Values estimated by a neural network for materials that may not exist.

When erbium replacing aluminum in AgCuAl2Te4 (I-4, tetragonal) (in the growth that favours it most) is calculated with ML-r²SCAN+rVV10 with HSE06 band edges (remark: further charges may be stable), the formation energy (charge 0, Fermi level at VBM) is 1.25 eV.